ML-DFT (r2SCAN) predicts that Ba3Dy3Ni2Ir4N3 (space group P63/mmc) has a Poisson's ratio of 0.319.